ML estimates for known or invented materials (not calculations)

Sr5Cd2Sb5F (space group Pbcn, no. 60)
functional: ML-r²SCAN+rVV10
longitudinal sound velocity vL: 3.70 km/s

half-Heusler MnPdTe
functional: ML-r2SCAN
longitudinal sound velocity vL: 3.97 km/s

FeCrTe5 (space group Pmm2, no. 25)
functional: ML-r2SCAN
longitudinal sound velocity vL: 2.91 km/s

Ca21Ge28Ir5Os14Rh (space group Pm, no. 6)
functional: ML-r2SCAN
longitudinal sound velocity vL: 4.42 km/s

Ba2Ca4Mg3F14 (space group Ima2, no. 46)
functional: ML-r2SCAN
longitudinal sound velocity vL: 5.37 km/s

Sc12Mn15Al3Mo5W3 (space group P4/mmm)
functional: ML-r2SCAN
longitudinal sound velocity vL: 5.11 km/s

Fe3BiPO8 (space group P2_1, no. 4)
functional: ML-r2SCAN
longitudinal sound velocity vL: 5.58 km/s

Ta2NbC3 (space group P63/mmc)
functional: ML-r2SCAN
longitudinal sound velocity vL: 6.98 km/s

Ni7Mo4P2Pt6 (space group P3m1, no. 156)
functional: ML-r2SCAN
longitudinal sound velocity vL: 5.16 km/s

Sm6Zn2CuGe6 (space group P4mm, no. 99)
functional: ML-r2SCAN
longitudinal sound velocity vL: 4.35 km/s

BaRh6Ga4 (space group P-6m2, no. 187)
functional: ML-r2SCAN
longitudinal sound velocity vL: 4.98 km/s

Pr2Ir3Al (space group P6_3/mmc, no. 194)
functional: ML-r2SCAN
longitudinal sound velocity vL: 4.19 km/s

PtRh3Ca2 (space group P-3m1)
functional: ML-r2SCAN
longitudinal sound velocity vL: 4.79 km/s

Au2Y3Fe (space group Cmmm, no. 65)
functional: ML-r2SCAN
longitudinal sound velocity vL: 3.71 km/s

La6Ga5Ag3Au2 (space group P4mm, no. 99)
functional: ML-r2SCAN
longitudinal sound velocity vL: 3.48 km/s

LaCu2O6 (space group P-31m, no. 162)
functional: ML-r2SCAN
longitudinal sound velocity vL: 5.95 km/s

Pd2CF2 (space group P-3m1, no. 164)
functional: ML-r²SCAN+rVV10
longitudinal sound velocity vL: 3.42 km/s

Mg4AgBi24Au3 (space group I4/mmm, no. 139)
functional: ML-r²SCAN+rVV10
longitudinal sound velocity vL: 2.55 km/s

FeSeO3 (space group Pnma, no. 62)
functional: ML-r2SCAN
longitudinal sound velocity vL: 5.72 km/s

Sn2Rh3Mg (space group P63/mmc)
functional: ML-r2SCAN
longitudinal sound velocity vL: 4.94 km/s

LiNb3GaO6 (space group P-4m2)
functional: ML-r²SCAN+rVV10
longitudinal sound velocity vL: 6.90 km/s

Ti2Cr2GeN7 (space group P-1, no. 2)
functional: ML-r2SCAN
longitudinal sound velocity vL: 8.46 km/s

Ca3LaZn14Rh3 (space group Pm)
functional: ML-r2SCAN
longitudinal sound velocity vL: 4.27 km/s

TaVO5 (space group P4/nmm, no. 129)
functional: ML-r2SCAN
longitudinal sound velocity vL: 5.92 km/s

Te6AsP3 (space group P-1, no. 2)
functional: ML-r²SCAN+rVV10
longitudinal sound velocity vL: 2.42 km/s

La8Ti4Ga5RhAu2 (space group Pmmm, no. 47)
functional: ML-r2SCAN
longitudinal sound velocity vL: 3.70 km/s

Ag2Al2GeO6 (space group C2/m, no. 12)
functional: ML-r2SCAN
longitudinal sound velocity vL: 5.74 km/s

W5Ta4Rh (space group P4/mmm)
functional: ML-r2SCAN
longitudinal sound velocity vL: 4.74 km/s

W7ZnAs2 (space group P4_2, no. 77)
functional: ML-r2SCAN
longitudinal sound velocity vL: 4.44 km/s

Ca3Y6Mn4Ge2Pd3 (space group P3, no. 143)
functional: ML-r2SCAN
longitudinal sound velocity vL: 4.31 km/s

Y3RuIr2 (space group P-3m1, no. 164)
functional: ML-r2SCAN
longitudinal sound velocity vL: 4.48 km/s

Zn8Cu6Rh (space group P42/mnm)
functional: ML-r2SCAN
longitudinal sound velocity vL: 4.74 km/s